Predictions of a model fitted to DFT for materials that may not exist

an ML model of a dielectric-dependent hybrid + SOC gives LaAl0.5Sc0.5O3/Ba0.5Sr0.5TiO3 on LSAT(001) (remark: this method failed a lab check) a hole barrier from the first layer into the second of -0.31 eV.
ML-HSE06 + SOC gives the In0.9375Ga0.0625As–In0.125Al0.625Ga0.25As0.5Sb0.5 heterointerface on a (001) GaSb substrate (remark: this method failed a lab check) an electron barrier from the first layer into the second of 1.07 eV.